According to ML-r2SCAN+U and PBEsol+U, La<sub>5</sub>W<sub>4</sub>O<sub>16</sub> (P1) has a max. thickness-mode k² of 0.48 %. According to ML-r2SCAN+U and HSE06, Gd<sub>5</sub>Mg<sub>2</sub>V<sub>2</sub>Cu<sub>2</sub>O<sub>19</sub> (P2<sub>1</sub>2<sub>1</sub>2<sub>1</sub>) has a max. thickness-mode k² of 0.15 %.